Surrogate-model predictions

Calculations on P21/c Pt5Se4(001) on I41/amd YSi2(001) with surrogate r²SCAN+rVV10 yield a W_sep of 1.54 J/m2. With surrogate r²SCAN+rVV10, we obtain for PdAs2(110) with an YAg(110) overlayer a W_sep of 2.7 J/m2. With surrogate r²SCAN+rVV10, we obtain for PrB6(111) with a Hf2Te(100) overlayer a W_sep of 1.55 J/m2. With surrogate r²SCAN+rVV10, we obtain for CuAl2(101) with a LaSn3(100) overlayer a W_sep of 1.7 J/m2. Calculations on CdBr2(0001) [4H polytype] with a Co2AlSi2(0001) overlayer with surrogate r²SCAN+rVV10 (remark: this method failed a lab check: work of separation) yield a W_sep of 0.26 J/m2. Calculations on Fm-3m ZrB12(110) on Pnma TiSi(110) with surrogate r²SCAN+rVV10 yield a W_sep of 3.63 J/m2. With surrogate r²SCAN+rVV10, we obtain for SnS(100) with a NbGa3(112) overlayer (remark: this method failed a lab check: work of separation) a W_sep of 0.69 J/m2. With surrogate r²SCAN+rVV10, we obtain for Ag2BaS2(0001) with a Bi(01-12) overlayer (remark: this method failed a lab check: work of separation) a W_sep of 0.61 J/m2.